Provenance: each value below was estimated by a machine-learned model emulating the named method, and none was calculated or measured. Some random noise has been added.

With exchange and correlation described by ML-estimated HSE06, the pairing energy (neutral pair from neutral constituents, isolated defects minus complex) for a Ca–W defect pair (Ca_Zn–Wᵢ) in zinc-blende ZnSe is about 0.2 eV.
For a system consisting of a nearest-neighbor Nb_i–H_Sb pair in GaSb-I, the ML-estimated HSE06 binding energy (positive if they attract) (between neutral defects) is about 2.00 eV.
The predicted binding energy (positive if bound) for neutral defects for B on In's site next to interstitial C in zinc-blende InP (F-43m), using ML-estimated HSE06, is 1.8 eV.
For the (Cl_N–Fe_i) defect complex in h-boron nitride, ML-estimated HSE06 gives the binding energy (positive if they attract) (between neutral defects) as 3.1 eV.
The binding energy (neutral pair from neutral constituents, positive if bound) obtained with ML-estimated HSE06 for a nearest-neighbor F_{i}–Pd_{Zr} pair in baddeleyite (ZrO2) is 1.48 eV.
The short answer is that the ML-estimated HSE06 binding energy (positive if they attract) (between neutral defects) for Cl on C's site next to interstitial Ni in C (Fd-3m) is 3.8 eV.
Result for a $\mathrm{As_{P}}$-$\mathrm{Au_{i}}$ pair in zinc blende indium phosphide, ML-estimated HSE06 level, pairing energy for neutral pair from neutral constituents (positive = bound): 0.0 eV.
Modelling a Bi–Fe defect pair (Bi_O–Fe_i) in monoclinic ZrO2 with ML-estimated HSE06, one finds that the binding energy (positive if they attract) (between neutral defects) is 2.81 eV.
In the ML-estimated HSE06 description of a Si atom occupying a Sb lattice site paired with Mn in an interstitial position in zinc-blende GaSb, the binding energy (positive if they attract) (between neutral defects) is about 1.0 eV.
Property: binding energy (positive if they attract) (between neutral defects); system: a N–Pd defect pair (N_{i}–Pd_{i}) in zinc-blende ZnS; ML-estimated HSE06 value: about 2.89 eV.
What does ML-estimated HSE06 give for the binding energy (positive if they attract) (between neutral defects) of the B(Ce)-Y(Ce) complex in fluorite cerium(IV) oxide? 0.3 eV.
The ML-estimated HSE06 prediction for the association energy (positive = bound) for neutral defects of a vacancy on the Te sublattice paired with a Ca dopant on a Zn site in zinc telluride (ZnTe) is 0.72 eV.
The ML-estimated HSE06 number for the association energy (neutral pair from neutral constituents, positive means attraction) of the complex formed by platinum on the indium site and a chlorine interstitial in zinc-blende indium(III) phosphide (F-43m, No. 216) is about 0.5 eV.
The value we adopt for the ML-estimated HSE06 binding energy E$_b$ for neutral defects (isolated defects minus complex) of the (Si$_{\mathrm{Sc}}$–Sb$_{\mathrm{Sc}}$) defect complex in cubic scandium sesquioxide is 1.0 eV.
Turning to the Fe-F pair (Fe<sub>Ga</sub>–F<sub>i</sub>) in beta-Ga<sub>2</sub>O<sub>3</sub>, the ML-estimated HSE06 E<sub>bind</sub> for neutral defects (positive if bound) amounts to 1.3 eV.
